Estimated by a model fitted to DFT

Crystal & Symmetry & System & Method & Binding energy (positive if they attract) (Cu_i(+1) + O_i(-2) → Cu_i–O_i(-1)) [eV] \\
\hline
wurtzite GaN & P63mc & interstitial Cu next to interstitial O & ML-HSE & 1.54 \\